Surrogate-model predictions

| Crystal | Theory | Remark | Result |
|---|---|---|---|
| film of ZrB$_2$(10$\bar{1}$1) (P6/mmm) on CdTe(111)B (F$\bar{4}$3m) | surrogate r2SCAN+rVV10 | this method failed a lab check: work of separation | work per unit area to separate the interface into two free surfaces 1.46 J m⁻² |
| P63/mmc Pt2B(10-10) on Fm-3m LiF(100) | surrogate r2SCAN+rVV10 | this method failed a lab check: work of separation | work per unit area to separate the interface into two free surfaces 0.52 J m⁻² |
| film of In(101) on thortveitite-type Y$_2$Si$_2$O$_7$(111) | surrogate r2SCAN+rVV10 | this method failed a lab check: a work of adhesion's change between two substrates | reversible work per unit area to separate the interface into two free surfaces 0.51 J m⁻² |
| film of Ti$_5$Se$_4$(110) (I4/m) on TiSe(10$\bar{1}$0) (P6$_3$/mmc) | surrogate r2SCAN+rVV10 | - | work per unit area to separate the interface into two free surfaces 1.06 J m⁻² |